Rough figures, taken from calculations and perturbed at random

Compound & Symmetry & System & Method & Remark & Result \\
\hline
wurtzite AlN & - & V_Al vacancy beside germanium substituting for aluminum & approximate HSE06 & - & transition level below conduction band (0/-1) 3.03 eV \\
wurtzite GaN & - & Be on Ga's site next to Cd on Ga's site & approximate HSE06 & - & location of ε(-1/-2) above the valence band edge 1.28 eV \\
zinc-blende InP & - & tin in place of one indium atom next to a hydrogen interstitial & approximate HSE06 & - & complex binding energy, Sn_In(+1) + H_i(+1) → Sn_In–H_i(+2) -0.28 eV \\
rock-salt MgO & - & substitutional Li on the Mg site immediately neighbouring B on the Mg sublattice & approximate HSE06 & - & binding energy at E_F = the valence band's top 0.43 eV \\
β-Ga2O3 & - & oxygen interstitial beside a sulfur atom occupying an oxygen site & approximate HSE06 & S_O–O_i(+2) has rearranged away from the named sites & binding energy (Fermi level at mid-gap) 1.37 eV \\
quartz-type GeO2 & - & N substituting for O next to N in place of one O atom & approximate HSE06 & - & location of ε(0/-2) above the valence band edge 4.44 eV \\
monoclinic HfO2 & - & Ti_Hf substitution beside silicon replacing a hafnium atom & approximate HSE06 & the host may rearrange around Si_Hf–Ti_Hf(+2) & equilibrium binding energy at the host's own trapped hole's level 0.45 eV \\
zinc-blende ZnTe & - & vacancy-assisted Se on Te sites (with V_Te) [0] & approximate r2SCAN & - & long-range migration barrier (in all three dimensions) 2.02 eV \\
baddeleyite (ZrO2) & - & Hf_Zr-F_i complex & approximate HSE06 & Hf_Zr–F_i can rearrange into a lower defect & transition level above valence band (0/-1) 1.2 eV \\
GaAs & - & La in interstitial configuration with charge +3, zinc-blende & approximate HSE06 & - & kinetic barrier to long-range diffusion (in all three dimensions) 1.09 eV \\
2H-WS2 & - & C on S's site next to a vacancy of W & approximate HSE06 & - & binding energy with pair and constituents neutral 1.95 eV \\
4H-SiC & P63mc & O_C-V_C pair & approximate HSE06 & - & ε(+1/0) − E_V 1.81 eV \\
B4 ZnO & - & nearest-neighbor pair of a S_O substitution and copper on the zinc site & approximate HSE06 & Cu_Zn–S_O can rearrange into a lower defect & binding energy for E_F pinned at the conduction band's bottom -0.07 eV \\
Y2O3 & Ia-3 & Al hopping via vacancies, bixbyite, on Y's site, paired with a vacancy of Y, charge -3 & approximate HSE06 & - & rate-limiting migration barrier (in all three dimensions) 2.59 eV \\
BN & F-43m & +2 state of the W interstitial, zinc-blende & approximate r2SCAN & - & migration barrier (in all three dimensions) 2.43 eV \\
β-Si3N4 & - & single H interstitial in the first coordination shell of Ti at a site normally held by Si & approximate HSE06 & some electrons of Ti_Si–H_i(-3) may be the host's own & stabilization energy of the pair in Ti_Si(-2) + H_i(-1) → Ti_Si–H_i(-3) -0.41 eV \\
SiGe & F-43m & vanadium migration by the interstitial mechanism, ordered zinc-blende, charge 0, unpaired electrons: 1 & approximate hybrid DFT (HSE06) & If the spin changes on the way, to 5 unpaired electrons, the barrier in r2SCAN could be as low as 0.89 eV; If the spin changes on the way, to 5 unpaired electrons, the barrier in HSE06 could be as low as 0.68 eV; If the spin changes on the way, to 3 unpaired electrons, the barrier in r2SCAN could be as low as 1.07 eV; If the spin changes on the way, to 3 unpaired electrons, the barrier in HSE06 could be as low as 0.86 eV & 3D migration barrier 1.31 eV \\
zinc-blende CdTe & - & nearest-neighbour pair of Ag substituting for Cd and As on the Te sublattice & approximate HSE06 & the host may rearrange around Ag_Cd–As_Te(0) & neutral binding energy 0.52 eV \\
SiO2 & P3221 & substitutional N on the O sublattice diffusing with a O vacancy carrying total charge -1, α-quartz & approximate r2SCAN & At the highest saddle the closed shell isn't the lowest electronic state & migration barrier (along [0 0 1]) 5.41 eV \\
SnO & P4/nmm & interstitial Pd [0], tetragonal & approximate r2SCAN & - & migration enthalpy (within the (0 0 1) plane) 0.56 eV \\
cubic CaF2 & - & first-neighbour pair formed by H at an interstitial site and a single Ca vacancy & approximate HSE06 & the host may rearrange around v_Ca(0) & binding energy (positive if they attract) (between neutral defects) 6.71 eV \\
HfZrO4 & Pc & V_Hf defect immediately neighbouring a vacancy left by a missing O atom, an ordered alloy & approximate HSE06 & v_Hf can rearrange into a lower defect & stabilization energy of the pair in v_Hf(-4) + v_O(+2) → v_Hf–v_O(-2) 3.12 eV \\
α-Al2O3 & - & complex of C at an O site and a Cu atom at an interstitial site & approximate HSE06 & the host may rearrange around C_O–Cu_i(+3); a level of C_O–Cu_i may be missing & charge-conserving binding energy for C_O(+2) + Cu_i(+1) → C_O–Cu_i(+3) 1.21 eV \\
zinc-blende AlAs & - & Mg atom at an interstitial site [+2] & approximate r2SCAN & - & energy barrier for diffusion (excluding formation) (in all three dimensions) 0.9 eV \\